Neural-network predictions for possibly hypothetical materials:

RaSm2S4 (space group Pnma); ML-r2SCAN+rVV10 (remark: 4f levels left out); ∂E_g/∂p: -40 meV/GPa
ordered SrHf0.5Zr0.5SeS2 (space group P2_1/c); ML-hybrid DFT (HSE06); below-bandgap Fresnel reflectance: 0.207
Sr4OCl6 (space group P6_3mc); ML-r2SCAN+rVV10 and HSE06; highest longitudinal piezoelectric constant e: 0.23 C/m²
Au4AlZn (space group P2/m); ML-DFT (r2SCAN); mean imaginary part of the interband dielectric function from 800 to 2500 nm: 37.4